Surrogate-model predictions

β-Ga2O3 in C2/m, single Cu interstitial immediately neighbouring the Be-on-Ga substitution by estimated HSE06 (remark: shallow levels aren't counted) → depth of the +1/0 level below the CBM 1.64 eV
α-quartz SiO2 in P3221, nearest-neighbour configuration of the Br-on-O substitution and B at a site normally held by Si by ML-HSE06 → binding energy (positive if they attract) (B_Si(-1) + Br_O(-1) → B_Si–Br_O(-2)) -0.26 eV
theta-Al2O3 in C2/m, La_Al-La_Al complex by estimated HSE06 → reaction energy gain for La_Al(0) + La_Al(0) → La_Al–La_Al(0) 0.12 eV
monoclinic HfO2 in P21/c, Ta_Hf-Cu_i pair by surrogate HSE06 → stabilization energy of the pair in Ta_Hf(0) + Cu_i(+1) → Ta_Hf–Cu_i(+1) 0.34 eV